crystal  space group  theory  heat of formation [eV/atom]
Cr₄SbAs₂P  #187  ML-r2SCAN meta-GGA  -0.3
BaSrMn2O5  P4/nmm  ML-r²SCAN+U  -2.6
Ga(SH)2F  P21/c  ML-HSE06 hybrid DFT  -0.9
Er₃Al₈Ge₆Pt₄Au₃  #25  ML-r2SCAN meta-GGA  -0.8